# Approximate values from a learned model for real and hypothetical materials

1. amorphous HfO2-BaO (molar ratio 51:49): ML-r2SCAN with HSE06's shift (remark: a learned potential made the glass; this method failed a lab check) estimated Tauc-plot optical bandgap 5.1 eV